Surrogate-model predictions

{"formula": "P-6m2 WC(10-10) on Fm-3m BaS(100)", "xc": "surrogate r2SCAN+rVV10", "remark": "this method failed a lab check: work of separation", "work of separation [J/m²]": 0.87}
{"formula": "tetragonal barium orthostannate (001) on a hexagonal scandium oxysulfide (0001) substrate", "xc": "surrogate r2SCAN+rVV10", "work of separation [J/m²]": 0.75}
{"formula": "cubic lithium bromide (110) on a trigonal beryllium fluoride (10-11) substrate", "xc": "surrogate r2SCAN+rVV10", "work of separation [J/m²]": 0.59}
{"formula": "hexagonal tungsten carbide (11-20) on a tetragonal silver aluminum sulfide (103) substrate", "xc": "surrogate r2SCAN+rVV10", "remark": "this method failed a lab check: work of separation", "work of separation [J/m²]": 2.48}
{"formula": "rhombohedral Bi3Se4(0001) on an orthorhombic platinum silicide (100) substrate", "xc": "surrogate r2SCAN+rVV10", "work of separation [J/m²]": 1.03}
{"formula": "Pm-3n Nb3Sn(100) on R-3m RbNdO2(0001)", "xc": "surrogate r2SCAN+rVV10", "remark": "this method failed a lab check: work of separation", "work of separation [J/m²]": 0.53}
{"formula": "hexagonal Y5Ge3(10-10) on a cubic tantalum nitride (100) substrate", "xc": "surrogate r2SCAN+rVV10", "work of separation [J/m²]": 2.1}
{"formula": "trigonal tin disulfide (0001) on a cubic beryllium selenide (110) substrate", "xc": "surrogate r2SCAN+rVV10", "work of separation [J/m²]": 0.18}
{"formula": "Fm-3m HfN(100) on P213 CoSi(100)", "xc": "surrogate r2SCAN+rVV10", "work of separation [J/m²]": 3.22}
{"formula": "I-42d AgInSe2(103) on P-3m1 MgO2H2(0001)", "xc": "surrogate r2SCAN+rVV10", "work of separation [J/m²]": 0.23}
{"formula": "orthorhombic nickel monosilicide (001) on a tetragonal pentamolybdenum trisilicide (100) substrate", "xc": "surrogate r2SCAN+rVV10", "work of separation [J/m²]": 4.33}
{"formula": "tetragonal molybdenum dioxide (101) on a rhombohedral sodium nitrate (10-11) substrate", "xc": "surrogate r2SCAN+rVV10", "remark": "this method failed a lab check: work of separation", "work of separation [J/m²]": 1}
{"formula": "fcc cobalt(100) on an orthorhombic La3TaO7(001) substrate", "xc": "surrogate r2SCAN+rVV10", "remark": "this method failed a lab check: work of separation", "work of separation [J/m²]": 1.29}
{"formula": "tetragonal hafnium dihydride (101) on a tetragonal titanium aluminide (101) substrate", "xc": "surrogate r2SCAN+rVV10", "work of separation [J/m²]": 2.97}
{"formula": "orthorhombic Zr3AlN(021) on a cubic yttrium dodecaboride (111) substrate", "xc": "surrogate r2SCAN+rVV10", "work of separation [J/m²]": 5.85}
{"formula": "P63/mmc Tl(0001) on R-3c Ti2O3(11-20)", "xc": "surrogate r2SCAN+rVV10", "work of separation [J/m²]": 0.61}